Machine-learning estimates (not first-principles results):

Formula  Symmetry  Case  Method  Remark  Result
SnHf3O8  P2, no. 3  Al_Hf, at the allowed chemical potentials that minimize its formation energy  ML-r2SCAN with HSE06 band edges  further charges may be stable  E_form (EF at midgap) 1.03 eV
GaMg2TlSe4  I-42m, no. 121  F_Se, at the allowed chemical potentials that minimize its formation energy  ML-r2SCAN+rVV10 with HSE06 band edges  further charges may be stable  E_form (EF at midgap) 1.32 eV
Cu3PSe2S2  Pmn21, no. 31  C_P  an ML model of the study of a defect (r2SCAN, against HSE06's band edges)  further charges may be stable  ΔHf of the defect at EF = E_VBM + Eg/2 in its most favorable growth limit 1.42 eV
ordered MgTe0.5S0.5  P63/mmc, no. 194  V_Mg, at the allowed chemical potentials that minimize its formation energy  ML-r2SCAN+rVV10 with HSE06 band edges  further charges may be stable  E_form (EF at midgap) 0.63 eV
KBi2AgS4  Cmc21  Hf on Bi's site, in the growth that favours it most  ML-r2SCAN with HSE06 band edges  further charges may be stable  E_form (EF at midgap) 0.69 eV
In2CdSiTe4  I-42m, no. 121  Nb_Si  an ML model of the study of a defect (r2SCAN+rVV10, against HSE06's band edges)  further charges may be stable  ΔHf of the defect at EF = E_VBM + Eg/2 in its most favorable growth limit 1.75 eV
Si2Se  Cmcm  interstitial O  an ML model of the study of a defect (r2SCAN+rVV10, against HSE06's band edges)  further charges may be stable  ΔHf of the defect at EF = E_VBM + Eg/2 in its most favorable growth limit 1.62 eV
ordered GaSb0.125As0.875  F-43m, no. 216  N_i  an ML model of the study of a defect (r2SCAN, against HSE06's band edges)  further charges may be stable  ΔHf of the defect at EF = E_VBM + Eg/2 in its most favorable growth limit 3.50 eV
GaP  F-43m, no. 216  Mg_Ga, at the allowed chemical potentials that minimize its formation energy  ML-r2SCAN with HSE06 band edges  further charges may be stable  E_form (EF at midgap) 0.39 eV
alpha-PbO2-type MgF2  -  S_F, at the allowed chemical potentials that minimize its formation energy  ML-r2SCAN with HSE06 band edges  further charges may be stable  E_form (EF at midgap) 3.21 eV
WO(P2O7)  C2/m  interstitial H, in the growth that favours it most  ML-r2SCAN+rVV10 with HSE06 band edges  further charges may be stable  E_form (EF at midgap) -0.56 eV
Ag2Se2O7  P21/c, no. 14  Mg_i  an ML model of the study of a defect (r2SCAN, against HSE06's band edges)  further charges may be stable  ΔHf of the defect at EF = E_VBM + Eg/2 in its most favorable growth limit 2.07 eV
ordered ZnTe0.5Se0.5  I-42d, no. 122  Se_Zn, at the allowed chemical potentials that minimize its formation energy  ML-r2SCAN+rVV10 with HSE06 band edges  further charges may be stable  E_form (EF at midgap) 2.37 eV
InScAc2O6  P21/c, no. 14  V_Ac, at the allowed chemical potentials that minimize its formation energy  ML-r2SCAN with HSE06 band edges  further charges may be stable  E_form (EF at midgap) 0.31 eV
Gd2GeO4  Pnma, no. 62  Ge_i, at the allowed chemical potentials that minimize its formation energy  ML-r2SCAN with HSE06 band edges  further charges may be stable  E_form (EF at midgap) 2.77 eV
WAlScO6  P-31c, no. 163  Al_Sc, at the allowed chemical potentials that minimize its formation energy  ML-r2SCAN with HSE06 band edges  further charges may be stable  E_form (EF at midgap) 0.87 eV
Mg3(NbO4)2  P21/c  interstitial Mg, in the growth that favours it most  ML-r2SCAN with HSE06 band edges  further charges may be stable  E_form (EF at midgap) -0.60 eV
Ga2AsP  P-4m2  interstitial As, in the growth that favours it most  ML-r2SCAN with HSE06 band edges  further charges may be stable  E_form (EF at midgap) 3.76 eV
InAs  F-43m, no. 216  Ca_In  an ML model of the study of a defect (r2SCAN+rVV10, against HSE06's band edges)  further charges may be stable  ΔHf of the defect at EF = E_VBM + Eg/2 in its most favorable growth limit 1.78 eV
SrCa2O3  Immm, no. 71  H_i, at the allowed chemical potentials that minimize its formation energy  ML-r2SCAN with HSE06 band edges  further charges may be stable  E_form (EF at midgap) 1.28 eV
Hg2MgTe3  Cc, no. 9  H_i  an ML model of the study of a defect (r2SCAN+rVV10, against HSE06's band edges)  further charges may be stable  ΔHf of the defect at EF = E_VBM + Eg/2 in its most favorable growth limit 1.47 eV
Cd2Mg4Se3S3  P21/c, no. 14  P_S  an ML model of the study of a defect (r2SCAN+rVV10, against HSE06's band edges)  further charges may be stable  ΔHf of the defect at EF = E_VBM + Eg/2 in its most favorable growth limit 1.26 eV
Ga5Sb3S3  Pmm2, no. 25  V_Ga, at the allowed chemical potentials that minimize its formation energy  ML-r2SCAN+rVV10 with HSE06 band edges  further charges may be stable  E_form (EF at midgap) 1.66 eV